Task: estimate the ML-DD-r²SCANH with spin-orbit coupling result for CdSi2HgN4 (space group P1).
Answer: predicted energy gap 2.51 eV